Crystal	Theory	Remark	Work of separation [J/m²]
R-3m TlBiS2(10-11) on Fd-3m Ge(100)	ML-r2SCAN+rVV10	this method failed a lab check	0.97